A fitted model's guesses for materials that may not exist (not simulated directly).

Formula & Space group & Case & Functional & Remark & Result \\
\hline
Y17Fe2C2Se8S4 & #63 & - & ML-DFT (r2SCAN) & - & permittivity at 633 nm (ε1) 1.5 \\
Mn9Co7Ge13 & #35 & - & ML-DFT (r2SCAN) & - & Poisson ratio 0.241 \\
CoB13C2 & #74 & C vacancy, growth conditions giving the lowest defect formation energy & ML-r2SCAN with HSE06 band edges & further charges may be stable & formation energy with Fermi level at valence band top (charge +1) 1.00 eV \\
amorphous Ti81In11Mg8 oxide & - & - & ML-r2SCAN+rVV10 & a learned potential made the glass & mean bond length 1.979 Å \\
Y4Cu2AuZn & #166 & - & ML-DFT (r2SCAN) & - & lowest plasmon 12.1 eV \\
Rb2TeOs3O12 & #38 & - & ML-DFT (r2SCAN) & - & mean sound speed 2.34 km/s \\
Bi19Co4Fe52Ni25 amorphous alloy & - & - & ML-DFT (r2SCAN) & a learned potential made the glass & mean bond length 2.657 Å \\
Ta2NbFe3Sb3O18 & P21 & - & ML-r2SCAN+U & - & elastic constant (C66) 106.1 GPa \\
Sc6AlZnInTe13 & #82 & - & ML-r2SCAN+rVV10 and r2SCAN & - & elastic constant (C66) 21.3 GPa \\
InPd6Pt5 & #71 & - & ML-DFT (r2SCAN) & - & width of hyperbolic range 0.000 eV \\
ScNiRuP2 & #121 & - & ML-DFT (r2SCAN) & - & highest plasma frequency 3.88 eV \\
Sr3Ni4Ag6SnF24 & #14 & - & ML-r2SCAN+U & - & mean sound speed 2.23 km/s \\
Ca8Lu3Ru3C2O24 & P21/c & - & ML-DFT (r2SCAN) & - & gap slope with pressure -5 meV/GPa \\
Rb2CsGa3F12 & R-3m & - & ML-DFT (r2SCAN) & - & hole mass (in the ab plane) 17.4 m_e \\
monoclinic InNbO4 (010)/cubic Si (100) interface & - & - & ML-r2SCAN+rVV10 & - & interface dipole -0.75 eV \\
tetragonal CuGaS2 (110) deposited on cubic C (100) & - & - & ML-r2SCAN+rVV10 with HSE06 band edges & - & conduction offset (film less substrate) -3.10 eV \\
Sc2RhF8 & #198 & - & ML-r2SCAN+U shifted to the HSE06 gap & - & direct absorption at 589 nm 0.0 per μm \\
ordered Hg0.5Zn0.5Se & #115 & - & ML-r2SCAN+rVV10 & - & electron density of states mass 0.054 m_e \\
Zn2InAg3Au13 & Fm-3m & - & ML-DFT (r2SCAN) & - & reflectance (650 nm) 86.1 % \\
Ca2Mg2GaNi3Pt2 & #35 & - & ML-DFT (r2SCAN) & - & reflectance (633 nm) 60.3 % \\
NbSi2Pt & #123 & - & ML-DFT (r2SCAN) & - & elastic constant (C12) 155 GPa \\
IrAsCl2 & #156 & - & ML-r2SCAN+rVV10 shifted to the HSE06 gap & - & onset of direct absorption at 1 per μm 3.30 eV \\
Cu2ZnGeTeS3 & #8 & Ni substitutional on Cu & ML-r2SCAN, against HSE06's band edges & - & defect's deepest level, from the nearer band edge 0.361 eV \\
ordered RaTe0.8Se0.2 & #156 & - & ML-r2SCAN+rVV10 and r2SCAN & - & mean longitudinal polar phonon 15.2 meV \\
Dy2Al2In & #127 & - & ML-DFT (r2SCAN) & - & elastic constant (C44) 67.4 GPa \\
BaGdRh2Zn4 & #38 & - & ML-DFT (r2SCAN) & - & density 7.89 g/cm³ \\
GaAs1−xPx (x = 0.1875)–InxAl1−xP (x = 0.8125) heterointerface on a (001) GaAs0.9375Sb0.0625 substrate & - & - & ML-HSE06 + spin-orbit coupling & - & estimated second layer's gap 1.86 eV \\
Cu4BiGe10 & #160 & - & ML-DFT (r2SCAN) & probably metallic, and in good metals electrons carry most of the heat & minimum lattice thermal conductivity 0.591 W/(m K) \\
S18H7F5 & #15 & - & ML-r2SCAN+rVV10 & - & hole density of states mass 5.5 m_e \\
Na2SiO5 & #9 & - & ML-r2SCAN shifted to the HSE06 gap & - & birefringence at 589 nm 0.058 \\
TiPb2O4 & #29 & - & ML-DFT (r2SCAN) & - & size of hydrostatic d 25.45 pC/N \\
C-type Lu2O3 (110) deposited on orthorhombic BaNb2O6 (010) & - & - & ML-r2SCAN+rVV10 with HSE06 band edges & - & conduction offset (film less substrate) 2.06 eV \\